Read every value below as a machine-learned estimate of what the stated method would give, not as a calculation or measurement. Some random noise has been added.

Surrogate r2SCAN+rVV10 puts the relaxed work of separation (impurity left on the energetically preferred surface) for the interface between Ta(110) and TiO2-ended SrTiO3(001) (cubic perovskite structure) containing 13.2 atoms of Zr per square nanometre (remark: this method failed a lab check: a work of adhesion's change between two substrates) at about 2.7 J/m².
Question: For litharge-type SnO containing interstitial vanadium and an interstitial Li atom as nearest neighbours, what is the association energy (energy released on pairing, with all species neutral) in surrogate HSE06? Answer: 0.8 eV.
Next is rock salt-type TiN(110) coated with Cu(111), with B at 0.25 monolayer coverage at the boundary (remark: this method has passed no lab check, and failed one on pairs that react), where surrogate r2SCAN+rVV10 puts the relaxed work of separation at about 3.1 J/m2.
The surrogate r2SCAN value of the dopant segregation energy for Zn on a host lattice site at the plane of contact between TiAl (L10) and SiGe(001) (remark: an idealized interface) is -1.5 eV.
The value we adopt for the surrogate HSE06 neutral binding energy (referenced to the two isolated neutral defects, positive if pairing is favoured) of Fe occupying one Zn site with a single Ti interstitial as its nearest neighbour in ZnS (F-43m) is about 3.28 eV.
If surrogate HSE06 is used for a complex of the N_O substitutional defect and an extra Fe atom between lattice sites at nearest-neighbour separation in SiO2 (P3221), the resulting binding energy (separated minus paired, all defects neutral) is 5.4 eV.
[surrogate HSE06] The full dissociation energy (cost of separating the cluster into a vacancy and individual dopants, all neutral) for the dopant-decorated vacancy B2Al2V in germanium is 1.0 eV.
